## Mg14CrVO16 [Pmmm], (101) surface
ML-r2SCAN results
ionization energy: 2.22 eV

## Al14Si8Te2S7 [P-1], (03-1) surface
ML-r2SCAN+rVV10 results
ionization energy: 5.12 eV

## ZnBe2Te3 (21-30) [#186]
ML-r2SCAN+rVV10 results
ionization energy: 5.47 eV

## Ca2Mg7Al14SnS31 (010) [#2]
ML-r2SCAN+rVV10 results
ionization energy: 5.41 eV

## BiPtI2 [P2/m], (001) surface
ML-r2SCAN+rVV10 results
ionization energy: 5.60 eV

## Li2Ca3Hf2PaN7 (11-21) [#189]
ML-r2SCAN results
ionization energy: 3.10 eV

## NiGeRuO5 (20-1) [#2]
ML-r2SCAN+U results
ionization energy: 5.97 eV

## Sb2Te2Se (10-10) [#166]
ML-r2SCAN+D4 results
ionization energy: 4.87 eV

## Sc2Ge2O7 (010) [#2]
ML-r2SCAN results
ionization energy: 7.49 eV

## ZnNiTiO(PO4)2 [Pnma], (001) surface
ML-r2SCAN+U results
ionization energy: 7.17 eV

## Rb3PbSe3 [C2/m], (010) surface
ML-r2SCAN results
ionization energy: 3.72 eV

## Nd4O5Se (11-20) [#164]
ML-r2SCAN+rVV10 results
remark: 4f levels left out
ionization energy: 4.08 eV